Estimates, from a fitted model

For each compound: ML-estimated unit-cell parameter c [Å]; ML-estimated Debye temperature [K]; ML-estimated enthalpy of formation ΔH_f [eV/atom]
Li$_{2.5}$Mn$_{0.5}$N (P6/mmm, No. 191), 5.8 610 -0.49
Sr$_{0.12}$Ca$_{0.88}$Fe$_{2}$As$_{2}$ (I4/mmm, No. 139), 12.1 250 -0.60
Mn$_{2}$O$_{9}$Sr$_{3}$Yb (P6$_{3}$/mmc, No. 194), 12.7 430 -2.85
Eu$_{6}$H$_{2}$In$_{6}$O$_{26}$Si$_{3}$Zn (P6mm, No. 183), 6.0 410 -2.68
Cu$_{3}$Fe$_{4}$O$_{12}$Zn$_{3}$ (I4/mcm, No. 140), 8.3 470 -1.50
MgCuGe (P6/mmm), 5.5 360 -0.20
Ba$_{2}$LaNaO$_{12}$Ti$_{4}$ (I4/mcm, No. 140), 13.4 490 -3.37
AsBi$_{3}$GeO$_{7}$ (P$\bar{3}$m1, No. 164), 7.6 270 -1.40
GdMn$_{2}$Ge$_{1.94}$Si$_{0.06}$ (I4/mmm, No. 139), 10.9 340 -0.55
KGaC4N4 (I41/a), 12.3 160 0.02
HfMoSn (P$\bar{6}$2m, No. 189), 5.0 290 -0.35
NaAgSe (P4/nmm), 6.0 220 -0.68
Mo$_{3}$Se$_{8}$Ta (P$\bar{6}$m2, No. 187), 17.6 230 -0.80
SrNd2ZnS5 (I4/mcm), 13.8 290 -2.08
I$_{6}$LiV (R$\bar{3}$, No. 148), 14.7 120 -0.64
SiInFe (P-62m), 5.2 360 -0.12
LiO$_{12}$P$_{3}$Pt$_{2}$ (R$\bar{3}$c, No. 167), 13.2 420 -1.83
I$_{12}$KLa$_{6}$Te (R$\bar{3}$, No. 148), 15.0 130 -1.72
GaO$_{5}$V (P4/n, No. 85), 6.3 410 -2.06
Mn$_{2.95}$Al$_{0.2}$Ga$_{0.8}$ (P6$_{3}$/mmc, No. 194), 5.1 390 -0.17
Cs$_{0.93}$Mo$_{2.82}$Al$_{0.18}$Os$_{3}$ (P6$_{3}$/m, No. 176), 7.5 240 0.04
Cd$_{2}$Er$_{2}$Os (I4/mmm, No. 139), 9.2 220 -0.36
Cl$_{3}$OTa (P$\bar{4}$2$_{1}$m, No. 113), 6.1 180 -1.95
YBaCo$_{3.37}$Fe$_{0.63}$O$_{7}$ (P31c, No. 159), 9.1 380 -2.12